Calculated results with some random noise added

When Hf diffusing interstitially in 3C-SiC (4+ charge state) is calculated with approximate r²SCAN, the migration barrier (in all three dimensions) is 2.58 eV.
When Si diffusing interstitially in tetragonal ZrO₂ (4+ charge state) is calculated with approximate r²SCAN (remark: The lowest form's or the saddle's largest moves, in the smaller cell and then in HSE06, add up to over 0.8 Å, so HSE06's value is less sure), the migration barrier (in all three dimensions) is 2.47 eV.